{"formula": "CsSc(SO₄)₂", "sg": "P-3m1", "xc": "ML-HSE06", "electronic permittivity": 2.42}
{"formula": "LaPt₃Zn₂", "sg": "P6/mmm", "xc": "ML-r²SCAN", "bulk modulus [GPa]": 156}
{"formula": "CrNi₆Si", "sg": "P4/mmm", "xc": "ML-r²SCAN", "energy of formation [eV/atom]": -0.18}
{"formula": "Mg₇CaO₈", "sg": "P4/mmm", "case": "migration of the Mg vacancy, ion charge: 2, path: the easiest", "xc": "ML-r²SCAN+U on a learned potential's paths", "migration barrier [eV]": 1.83}
{"formula": "BaY2O4", "sg": "Fd-3m", "xc": "ML-r²SCAN and HSE06", "electronic permittivity": 3.46}
{"formula": "Cs₂MgCdBr₆", "sg": "R-3m", "case": "neutral V_Br, Br-rich", "xc": "ML-r²SCAN+rVV10", "defect formation energy [eV]": 3.01}
{"formula": "PdInRh", "sg": "Pmmm", "xc": "ML-r²SCAN", "plasma frequency [eV]": 4.56}
{"formula": "Ni₉Ga", "sg": "Cmmm", "xc": "ML-r²SCAN, from the Fermi surface", "mean plasma frequency [eV]": 5.19}
{"formula": "Li₇SbTe₂", "sg": "Imm2", "case": "Li_Sb", "xc": "ML-HSE06", "remark": "further charges may be stable", "transition level above valence band (+1/0) [eV]": 1.18}
{"formula": "FeAlCrO₄", "sg": "C2/c", "case": "Fe_Cr", "xc": "ML-r²SCAN with HSE06 band edges", "remark": "further charges may be stable", "transition level above valence band (0/-1) [eV]": 1.78}
{"formula": "two-layer Pt₂SbAs₂ slab", "xc": "ML-r²SCAN+rVV10", "remark": "this method failed a lab check", "work of separation [J/m²]": 0.556}
{"formula": "Si33C31", "sg": "Pm", "case": "Ni on Si's site", "xc": "an ML model of the study of a defect (r²SCAN, against HSE06's band edges)", "remark": "further charges may be stable", "defect's formation energy in mid-gap, under the growth that favours it [eV]": 3.22}